Calculated results with some random noise added

When Sn at a Si site paired with a F_i interstitial in α-quartz SiO2 is calculated with approximate HSE06 (remark: Sn_Si–F_i(+1) can rearrange into a lower defect; Sn_Si–F_i can rearrange into a lower defect; the host may rearrange around Sn_Si–F_i(+1)), the ε(+1/0) above the valence band maximum is 0.82 eV.
When Si on Ga's site next to a vacancy of Ga in wurtzite GaN is calculated with approximate HSE06, the position of the -1/-2 level above the VBM is 1.99 eV.
When an empty As lattice site and substitutional Si on the Ga site on neighbouring sites in zinc-blende GaAs is calculated with approximate HSE06 (remark: Si_Ga–v_As can rearrange into a lower defect; v_As can rearrange into a lower defect), the binding energy with the Fermi level at the valence band's top is -0.1 eV.
When the O_S substitutional defect paired with one F atom in place of a host S atom at nearest-neighbour distance in 2H-MoS2 (space group P63/mmc) is calculated with approximate HSE06, the binding energy evaluated at the conduction band's bottom is 0.08 eV.
When Zn on the Al sublattice next to Ge at a site normally held by Al in α-Al2O3 is calculated with approximate HSE06, the fixed-charge binding energy (q = +1) is -0.04 eV.
When the Ge_Ga-O_i pair in beta-Ga2O3 (space group C2/m) is calculated with approximate HSE06, the binding energy of the neutral pair is 1.09 eV.
When Al on Mg's site next to a vacancy of O in MgO (space group Fm-3m) is calculated with approximate HSE06, the energy lowering upon pairing, Al_Mg(+1) + v_O(0) → Al_Mg–v_O(+1) is 0.09 eV.
When substitutional N on the O site paired with Nb at a site normally held by Hf at nearest-neighbour distance in monoclinic HfO2 is calculated with approximate HSE06 (remark: the host may rearrange around N_O–Nb_Hf(+4)), the ε(+4/+3) referenced to the valence band edge is 1.39 eV.
We ran approximate HSE06 on a Zn atom occupying a Sn site beside a N_O substitution in rutile SnO2 and found that its location of ε(+3/+2) above the valence band edge is 1.55 eV.
We ran approximate HSE06 on boron replacing a silicon atom paired with nitrogen on the oxygen site in zircon-type HfSiO4 and found that its binding energy (positive if they attract) (B_Si(-1) + N_O(-1) → B_Si–N_O(-2)) is -0.19 eV.
When the first-neighbour pair formed by substitutional C on the O site and the C_O substitutional defect in HfZrO4 (space group Pc) (an ordered alloy) is calculated with approximate HSE06 (remark: a level of C_O–C_O may be missing), the +4/+2 thermodynamic level below the CBM is 2.99 eV.
We ran approximate r2SCAN on vacancy-mediated antimony diffusion in SiC (space group P63mc) (4H, on Si's site, paired with a vacancy of Si, charge +1, unpaired electrons: 2) and found that its hopping barrier for long-range diffusion (within the (0 0 1) plane) is 6.04 eV.